Y2Zr2Pb10S4O21 [I4/mmm]; ML-HSE; estimated energy gap 1.81 eV
TiSeO4 [Pma2]; ML-HSE; estimated energy gap 3.76 eV
Pb3CdBr8 [P6_3mc]; ML-HSE06+D3; estimated energy gap 3.66 eV
Cd2Si3HgP6 [I-42d]; ML-HSE; estimated energy gap 2.03 eV
La2PtO5 [C2/c]; ML-HSE; estimated energy gap 2.69 eV
CeAuCo [P6_3/mmc]; ML-HSE; estimated energy gap 0.00 eV
Si3Ge21Os14Pt2 [Pna21]; ML-HSE; estimated energy gap 0.87 eV
PbSnI4 [C2/m]; ML-HSE; estimated energy gap 2.46 eV